ML-r2SCAN and HSE06 gives BaTiNb<sub>4</sub>O<sub>13</sub> (No. 63) an electronic permittivity of 4.70.